Approximate values from a learned model for possibly hypothetical materials

ML-r²SCAN+rVV10 run on amorphous Ga₂O₃–ZnO–SnO₂ (37.9 mol% Ga₂O₃, 51 mol% ZnO, 11 mol% SnO₂) (remark: a learned potential made the glass) finished: Young's modulus E = 107 GPa
ML-r²SCAN+rVV10 run on amorphous Ge₃₇Si₂₄Se₃₉ (at.%) (remark: a learned potential made the glass) finished: Young's modulus E = 44 GPa
ML-r²SCAN+rVV10 run on amorphous In₂O₃–HfO₂ (46 mol% In₂O₃, 54 mol% HfO₂) (remark: a learned potential made the glass) finished: Young's modulus E = 119 GPa
ML-r²SCAN+rVV10 run on amorphous Ge₁₀Te₃₇Se₅₃ (at.%) (remark: a learned potential made the glass) finished: Young's modulus E = 16 GPa
ML-r²SCAN+rVV10 run on amorphous Ge₉Te₄₅Se₄₆ (at.%) (remark: a learned potential made the glass) finished: Young's modulus E = 16 GPa
ML-r²SCAN+rVV10 run on amorphous MgO–Ga₂O₃–Na₂O (87.6 mol% MgO, 7.3 mol% Ga₂O₃, 5.1 mol% Na₂O) (remark: a learned potential made the glass) finished: Young's modulus E = 111 GPa
ML-r2SCAN run on amorphous Fe₆₅Co₃B₂₅P₇ (at.%) (remark: a learned potential made the glass; the modulus is about 15% above a fully relaxed glass's) finished: Young's modulus E = 189 GPa
ML-r²SCAN+rVV10 run on amorphous TiO₂–La₂O₃ (67.5 mol% TiO₂, 32.5 mol% La₂O₃) (remark: a learned potential made the glass) finished: Young's modulus E = 96 GPa
ML-r²SCAN+rVV10 run on amorphous Sb₂₄Te₆₆Se₁₀ (at.%) (remark: a learned potential made the glass) finished: Young's modulus E = 21 GPa
ML-r²SCAN+rVV10 run on amorphous In₂O₃–SiO₂–Al₂O₃ (63.9 mol% In₂O₃, 31.9 mol% SiO₂, 4.2 mol% Al₂O₃) (remark: a learned potential made the glass) finished: Young's modulus E = 100 GPa
ML-r²SCAN+rVV10 run on amorphous Al79Hf21 oxynitride with 37% N (remark: a learned potential made the glass) finished: Young's modulus E = 178 GPa
ML-r²SCAN+rVV10 run on amorphous C₅₆H₄₄ (2.273 g/cm3) (remark: a learned potential made the glass) finished: Young's modulus E = 294 GPa
ML-r2SCAN run on amorphous Fe₅₇Co₂₄Mo₄B₁₅ (at.%) (remark: a learned potential made the glass; the modulus is about 15% above a fully relaxed glass's) finished: Young's modulus E = 168 GPa
ML-r²SCAN+rVV10 run on amorphous SiO₂–Al₂O₃–Y₂O₃ (91.3 mol% SiO₂, 7.1 mol% Al₂O₃, 1.6 mol% Y₂O₃) (remark: a learned potential made the glass) finished: Young's modulus E = 71 GPa
ML-r²SCAN+rVV10 run on amorphous TiO₂–Ta₂O₅ (79.5 mol% TiO₂, 20.5 mol% Ta₂O₅) (remark: a learned potential made the glass) finished: Young's modulus E = 108 GPa
ML-r²SCAN+rVV10 run on amorphous H₆₁N₃₉ (2.342 g/cm3) (remark: a learned potential made the glass) finished: Young's modulus E = 187 GPa